Output of a DFT surrogate for materials that may not exist (not simulated directly):

[an ML model of a learned potential] amorphous tantalum silicon oxynitride (Ta0.56Si0.44O1.414N0.577): volumetric mass density = 5.5 g/cm³
[ML-DFT-r2SCAN] LaNiGa6 (0 0 1) surface in P4/mmm: electron work function = 3.4 eV
[an ML model of the study of a defect (r2SCAN, against HSE06's band edges, with one trapped carrier's self-interaction removed)] K2Pb2Ti2O7 in P-3, substitutional Ba on the K site (remark: further charges may be stable): defect formation enthalpy at mid-gap EF under the growth conditions most favourable to the defect = -0.2 eV
[ML-r2SCAN+U] NiSbO(PO4) in P-1, for T = 300 K: isotopically pure κph = 3 W/(m·K)
[ML-DFT-r2SCAN] amorphous Se40Sr31La29 oxide (remark: a learned potential made the glass): energy of formation (E_form) = -2.6 eV/atom
[ML-r2SCAN+rVV10 with HSE06 band edges] RbH(110) [Fm-3m]/AlF3(10-14) [R-3c] heterojunction: valence band offset Ev(RbH) − Ev(AlF3) = 6.3 eV
[ML-DFT-r2SCAN] NaSrInF6 in P-31c: hole eff. mass = 23 m_0
[ML-HSE06 + SOC] GaAs0.375Sb0.625/AlAs on GaAs(110) (remark: this method failed a lab check): valence band offset Ev(GaAs0.375Sb0.625) − Ev(AlAs) = 1.4 eV
[ML-DFT-r2SCAN] MoFe6Sn4 (1 0 3) surface in I4/mmm: E_surf = 0.9 J m-2
[ML-DFT-r2SCAN] Sc2IrGa2 in P4/mbm: B0 = 123 GPa
[ML-DFT-HSE06] Ca2USnS5 in C2/m: estimated E_gap = 1.8 eV
[ML-r2SCAN on a learned potential's paths] CrZr15O32 in P1, O vacancy hopping, ion charge: 1, path: the easiest: migration energy barrier = 0.8 eV